Neural-network predictions for known or invented materials (not calculations).

In₆Al₂TeSe₃ [P31m] by ML-r2SCAN+rVV10 → estimated band gap 0.0 eV
AlCuSi₂TeS₅ [P2], hydrogen interstitial defect (Hᵢ) by an ML model of the study of a defect (r2SCAN, against HSE06's band edges) (remark: further charges may be stable) → defect's formation energy in mid-gap, under the growth that favours it 1.6 eV
cubic NdSe(100) deposited on TaN(10-10) [P-6m2], lattice match 4 by ML-r2SCAN+rVV10 (remark: this method failed a lab check) → work of separation 1.8 J/m²
In₃As₂P [Pnnm] by ML-HSE06+D3 → static permittivity 14
AlNiNaF₆ [P4₂nm] by ML-HSE06 → estimated band gap 6.7 eV
Sn₃Sc₄O₁₂ [P1], tin on the scandium site (SnSc) by ML-HSE06 (remark: further charges may be stable) → transition level above valence band (+1/0) 4.4 eV
film of bcc Mo(100) on hexagonal CdS(11-20) by ML-r2SCAN+rVV10 with HSE06 band edges (remark: this method failed a lab check) → electron barrier 0.1 eV
InTm₂Te [R-3m], (10-14)-oriented surface by ML-r²SCAN → work function 3.7 eV
crystalline AgHf on amorphous Al2O3 by ML-r²SCAN (remark: a learned potential made the glass; this method failed a lab check) → effective work function 3.7 eV
VZnO₃ [R-3], paired Zn-on-V and V-on-Zn antisites, charge: 0 by ML-r²SCAN → energy to exchange two nearby atoms 1.2 eV
ScSiP [Pnma], (210)-oriented surface by ML-r²SCAN → surface energy 0.9 J/m²
CdFeNb [Imma], (101)-oriented surface by ML-r²SCAN → surface energy 1.6 J/m²
a-HfO₂ covered by Zn₃V by ML-r²SCAN (remark: a learned potential made the glass; this method failed a lab check) → effective work function 3.8 eV
Be₂GeSiAs₄ [C2] by ML-r2SCAN+rVV10 → energy of formation -0.3 eV per atom
Li₂FeHf [C2/m] by ML-r²SCAN → estimated band gap 0.0 eV
Fm-3m LiBr(100) on P-4m2 AlInP2(001) [zincblende (100)] by ML-r2SCAN+rVV10 (remark: this method failed a lab check) → work of separation 0.5 J/m²
a-GeSbSe (atomic ratio Ge:Sb:Se = 7:44:49) by ML-r2SCAN+rVV10 (remark: a learned potential made the glass) → formation energy -0.1 eV/atom
Ni₂P–InAs(001) interface by ML-r2SCAN with HSE06 band edges (remark: this method failed a lab check) → electron barrier -0.3 eV
Ni₂CoAlBeMn₃ [P6₃/mmc] by ML-r²SCAN → energy of formation -0.3 eV per atom
In₃Y₅C₄ [P4/mbm] by ML-r²SCAN → resistivity at 300 K 88 μΩ cm
Nd₂Si₂O₇ (neodymium pyrosilicate) [P2₁/c] by ML-r2SCAN+rVV10 → energy of formation -3.5 eV per atom
Y₂O₃ (yttrium sesquioxide) [Ia-3], calcium-for-yttrium substitution (CaY) by ML-r²SCAN (remark: further charges may be stable) → transition level above valence band (0/-1) 0.9 eV
Au₆NbHf [C2/m], (10-1)-oriented surface by ML-r²SCAN → work function 4.7 eV
Hf3ZrCr2Co40B12 [Fm-3m], (331) surface by ML-r²SCAN → work function 4.4 eV